Every entry in this file is a machine-learned estimate of what the listed functional would return, not a calculated or measured result. Some random noise has been added.

Next is a Mo interstitial defect complexed with a Ga atom occupying a Ti lattice site in rutile (titania), where surrogate HSE06 puts the E_bind for neutral pair from neutral constituents (> 0 is attractive) at about 3.34 eV.
The predicted binding energy E_b (> 0 is attractive) for neutral defects for the complex formed by a phosphorus-site vacancy and vanadium replacing indium in zinc-blende InP (F-43m, cubic), using surrogate HSE06, is 0.7 eV.
For a C_O-P_O pair in tetragonal GeO₂, surrogate HSE06 gives the binding energy of the complex (positive = bound) for neutral pair from neutral constituents as about 2.8 eV.
Question: For a W-site vacancy complexed with a Sb-for-W substitution in 2H-WSe2, what is the Eb for neutral defects (isolated defects minus complex) in surrogate HSE06? Answer: 0.45 eV.
